Estimates for ideal, clean interfaces

At the ML-r2SCAN+rVV10 level, a film of orthorhombic ThSe₂(101) on tetragonal Sm₂O₂Te(101) shows a separation work of 0.55 J/m2. At the ML-r2SCAN+rVV10 level, a film of MgCu2-type ZrW₂(111) on tetragonal CoPt(100) shows a separation work of 5.27 J/m2. According to ML-r2SCAN+rVV10, a film of cubic YPd₃(100) on cubic LaPb₃(110) has a separation work of 2.48 J/m2. According to ML-r2SCAN+rVV10, a film of orthorhombic SrSi₆N₈(010) on C54 RuAl₂(001) has a separation work of 2.32 J/m2. At the ML-r2SCAN+rVV10 level, a film of orthorhombic CaAg(001) on ε-GaSe(0001) (remark: this method failed a lab check: work of separation) shows a separation work of 0.67 J/m2. At the ML-r2SCAN+rVV10 level, a film of orthorhombic Bi₂TeO₆(010) on pyroxene-type BiGaO₃(001) shows a separation work of 1.7 J/m2. At the ML-r2SCAN+rVV10 level, a film of face-centered cubic Al(111) on orthorhombic Zr₃AlN(001) shows a separation work of 2.55 J/m2. According to ML-r2SCAN+rVV10, a film of trigonal Sb₂Te(0001) on tetragonal Sn(101) has a separation work of 0.55 J/m2.